Machine-learning estimates, not calculations

Mg on interstitial sites carrying total charge +2 in SiC (F-43m) (3C) was studied in surrogate HSE06, where its energy barrier for diffusion (excluding formation) equals 2.57 eV. Sb in interstitial configuration with charge -1 in AlAs (zinc-blende) was studied in ML-predicted r2SCAN, where its migration barrier equals 1.08 eV. Vacancy-mediated Fe_Be (V_Be partner) with charge -3 in wurtzite BeO was studied in ML-predicted r2SCAN, where its migration barrier equals 1.95 eV. Within estimated r2SCAN, mobile interstitial Pt, q = +1 in tetragonal ZrO2 is found to have a migration barrier of 1.76 eV.